Learned estimates of DFT results for real and hypothetical materials

ML-HSE06 + spin-orbit coupling run on Al₀.₃₁₂₅Ga₀.₆₈₇₅As₀.₅P₀.₅/Al₀.₃₇₅Ga₀.₆₂₅As₀.₇₅P₀.₂₅ heterostructure, (001) orientation, at the in-plane lattice constant of GaAs (remark: this method failed a lab check) finished: valence band offset (Al₀.₃₁₂₅Ga₀.₆₈₇₅As₀.₅P₀.₅ relative to Al₀.₃₇₅Ga₀.₆₂₅As₀.₇₅P₀.₂₅) = -0.04 eV
ML-HSE06 + spin-orbit coupling run on Ga₀.₁₈₇₅Al₀.₈₁₂₅P/Ga₀.₃₇₅Al₀.₆₂₅P heterostructure, (001) orientation, at the in-plane lattice constant of Al₀.₅Ga₀.₅As (remark: this method failed a lab check) finished: valence band offset (Al₀.₈₁₂₅Ga₀.₁₈₇₅P relative to Al₀.₆₂₅Ga₀.₃₇₅P) = -0.12 eV
ML-HSE06 + spin-orbit coupling run on Ga₀.₄₃₇₅In₀.₅₆₂₅As/In₀.₈₇₅Ga₀.₁₂₅As₀.₅P₀.₅ heterostructure, (001) orientation, at the in-plane lattice constant of GaSb (remark: this method failed a lab check) finished: valence band offset (In₀.₅₆₂₅Ga₀.₄₃₇₅As relative to In₀.₈₇₅Ga₀.₁₂₅As₀.₅P₀.₅) = 0.20 eV
ML-HSE06 + spin-orbit coupling run on AlSb/In₀.₈₇₅Al₀.₁₂₅N heterostructure, (0001) orientation, at the in-plane lattice constant of Al₀.₀₆₂₅Ga₀.₉₃₇₅N (remark: this method failed a lab check) finished: valence band offset (AlSb relative to Al₀.₁₂₅In₀.₈₇₅N) = 0.82 eV
ML-HSE06 + spin-orbit coupling run on Ge₀.₇₅Si₀.₂₅/Ga₀.₅₆₂₅Al₀.₄₃₇₅As heterostructure, (001) orientation, at the in-plane lattice constant of GaAs (remark: this method failed a lab check) finished: valence band offset (Si₀.₂₅Ge₀.₇₅ relative to Al₀.₄₃₇₅Ga₀.₅₆₂₅As) = 0.65 eV
ML-HSE06 + spin-orbit coupling run on Si0.4375Ge0.5Sn0.0625/Si0.96875Sn0.03125 on Si(001) (remark: this method failed a lab check) finished: valence band offset (Si₀.₄₃₇₅Ge₀.₅Sn₀.₀₆₂₅ relative to Si₀.₉₆₈₇₅Sn₀.₀₃₁₂₅) = 0.62 eV
ML-HSE06 + spin-orbit coupling run on Hg₀.₃₇₅Cd₀.₁₈₇₅Mg₀.₄₃₇₅Se/Mg₀.₆₈₇₅Hg₀.₃₁₂₅Se heterostructure, (001) orientation, at the in-plane lattice constant of InP (remark: this method failed a lab check) finished: valence band offset (Hg₀.₃₇₅Cd₀.₁₈₇₅Mg₀.₄₃₇₅Se relative to Hg₀.₃₁₂₅Mg₀.₆₈₇₅Se) = 0.19 eV
ML-HSE06 + spin-orbit coupling run on In0.375Al0.4375Ga0.1875As/Al0.25Ga0.75As0.25Sb0.75 on GaSb(001) (remark: this method failed a lab check) finished: valence band offset (In₀.₃₇₅Al₀.₄₃₇₅Ga₀.₁₈₇₅As relative to Al₀.₂₅Ga₀.₇₅As₀.₂₅Sb₀.₇₅) = -0.44 eV
ML-HSE06 + spin-orbit coupling run on Ge/Ge₀.₁₂₅Si₀.₈₇₅ heterostructure, (110) orientation, at the in-plane lattice constant of Ge (remark: this method failed a lab check) finished: valence band offset (Ge relative to Si₀.₈₇₅Ge₀.₁₂₅) = 0.50 eV
ML-HSE06 + spin-orbit coupling run on Ge₀.₂₅Si₀.₇₅/Ge₀.₇₅Si₀.₂₅ heterostructure, (110) orientation, at the in-plane lattice constant of Ge (remark: this method failed a lab check) finished: valence band offset (Si₀.₇₅Ge₀.₂₅ relative to Si₀.₂₅Ge₀.₇₅) = -0.27 eV
ML-HSE06 + spin-orbit coupling run on In0.625Ga0.375As/Al0.625Ga0.375As0.5Sb0.5 on AlSb(110) (remark: this method failed a lab check) finished: valence band offset (In₀.₆₂₅Ga₀.₃₇₅As relative to Al₀.₆₂₅Ga₀.₃₇₅As₀.₅Sb₀.₅) = -0.06 eV
ML-HSE06 + spin-orbit coupling run on Ga₀.₁₈₇₅Al₀.₈₁₂₅P/AlP₀.₇₅As₀.₂₅ heterostructure, (001) orientation, at the in-plane lattice constant of GaAs (remark: this method failed a lab check) finished: valence band offset (Al₀.₈₁₂₅Ga₀.₁₈₇₅P relative to AlAs₀.₂₅P₀.₇₅) = 0.01 eV